crystal  symmetry  theory  interband ε2 at 1 eV
SrPd3Si  P4/nmm  ML-DFT-r2SCAN  31